1. Zn2Ra3As4 (space group #12), (201)-oriented surface: ML-r2SCAN+rVV10 work function Φ 2.99 eV